Surrogate-model predictions

With ML-predicted HSE06, we obtain for a vacant Si site next to a Cr atom at an interstitial site in silicon a binding energy in the neutral charge state of 2.87 eV.
Calculations on a Co atom at an interstitial site beside Ge in place of one Y atom in cubic Y2O3 in Ia-3 with ML-estimated HSE06 yield a neutral binding energy of 2.35 eV.
With estimated HSE06, we obtain for Ca on Ga's site next to Si on Ga's site in β-Ga2O3 an energy lowering upon pairing, Ca_Ga(0) + Si_Ga(+1) → Ca_Ga–Si_Ga(+1) of 0.33 eV.
Calculations on a single Hf vacancy paired with a vacancy on the Hf sublattice at nearest-neighbour distance in polar orthorhombic HfO2 with ML-predicted HSE06 yield a fixed-charge binding energy for v_Hf(-1) + v_Hf(-1) → v_Hf–v_Hf(-2) of 1.39 eV.
With estimated HSE06, we obtain for Sn in place of one Al atom next to Ti replacing an Al atom in 2H-AlN a binding energy (positive if they attract) (between neutral defects) of 0.66 eV.
With estimated HSE06, we obtain for the nearest-neighbour pair of the Cu_i defect and the Sc-on-Ti substitution in tetragonal SrTiO3 in I4/mcm a pair binding energy at total charge 0 of -0.02 eV.
Calculations on iodine on the oxygen site paired with scandium on the magnesium site in rock-salt MgO with ML-HSE06 yield a binding energy evaluated at the valence band's top of -1.04 eV.
With surrogate HSE06, we obtain for one Sn atom in place of a host Al atom directly beside a vacant Al site in alpha-Al2O3 an energy lowering upon pairing, Sn_Al(+1) + v_Al(-1) → Sn_Al–v_Al(0) of 1.19 eV.